formula; functional; remark; elastic modulus (E) [GPa]
a-ZnO–CaO–WO3 (68 mol% ZnO, 18 mol% CaO, 14 mol% WO3); ML-r2SCAN+rVV10; a learned potential made the glass; 77